## a-Co<sub>46</sub>Mn<sub>39</sub>B<sub>15</sub>
ML-r²SCAN results
remark: a learned potential made the glass
density: 7.4 g/cm³